ML-r2SCAN + spin-orbit coupling gives triclinic RhAsS4 (P-1) a valence-band spin splitting of 0.00 meV.
ML-r2SCAN + spin-orbit coupling gives monoclinic AgYP4O12 (C2/c) a valence-band spin splitting of 0.00 meV.